In(101)/Y2Si2O7(111) (thortveitite type) by ML-r²SCAN+rVV10 with HSE06 band edges -> electron barrier 2.27 eV
Zn(0001)/PbWO4(101) (scheelite type) by ML-r²SCAN+rVV10 with HSE06 band edges -> electron barrier 1.79 eV
In(101)/Sc2O3(110) (bixbyite type) by ML-r²SCAN+rVV10 with HSE06 band edges -> electron barrier 1.93 eV
Mo(110) on GaN(10−10) (wurtzite structure) by ML-r²SCAN+rVV10 with HSE06 band edges -> electron barrier 1.13 eV
Al3Sc(111)/Ti-terminated PbTiO3(100) (tetragonal perovskite type) by ML-r²SCAN+rVV10 with HSE06 band edges -> electron barrier 0.39 eV
Rh(001)/Hf-terminated SrHfO3(010) (orthorhombic perovskite type) by ML-r²SCAN+rVV10 with HSE06 band edges -> electron barrier 2.93 eV
Pb(001)/YOF(0001) (rhombohedral oxyfluoride type) by ML-r²SCAN+rVV10 with HSE06 band edges -> electron barrier 2.85 eV
Ti(0001)/LiYF4(112) (scheelite type) by ML-r²SCAN+rVV10 with HSE06 band edges -> electron barrier 3.20 eV